Within ML-r²SCAN, ScRhCuGe [C2, no. 5] is found to have an estimated VBM–CBM gap of 0.00 eV.
glassy hafnium lanthanum oxynitride (La/(Hf+La) = 0.28, N/(N+O) = 0.31) was studied in ML-r²SCAN+rVV10 (remark: a learned potential made the glass), where its Young's modulus (Y) equals 125 GPa.
Within ML-r²SCAN+rVV10 with HSE06 band edges, the TaS2/MoSe2 monolayer junction (remark: this method failed a lab check) is found to have an Ec − EF at the interface of 1.77 eV.
Within an ML model of a dielectric-dependent hybrid + SOC, the La0.5Y0.5ScO3/PbTiO3 heterojunction, strained to La0.5Bi0.5In0.5Y0.5O3 (001) (remark: this method failed a lab check) is found to have a barrier height for holes going from the first layer to the second layer of -1.01 eV.
As migration by the interstitial mechanism in LaMnAs [P63/mmc] (path: the easiest) was studied in ML-r²SCAN on a learned potential's paths, where its Em equals 0.71 eV.
Within ML-r²SCAN with HSE06 band edges, niobium incorporated on the tungsten sublattice in AgInW2O8 [P2/c, no. 13] (remark: further charges may be stable) is found to have an acceptor ionization energy (0/-1) of 0.81 eV.
the In0.1875Al0.8125As0.75P0.25/Zn0.8125Cd0.1875S0.75Te0.25 heterojunction, strained to GaAs (001) was studied in ML-HSE06 + SOC (remark: this method failed a lab check), where its barrier height for electrons going from the first layer to the second layer equals -0.21 eV.
Within ML-HSE06, ordered TlI0.4Br0.6 [P-1, no. 2] is found to have an estimated VBM–CBM gap of 2.80 eV.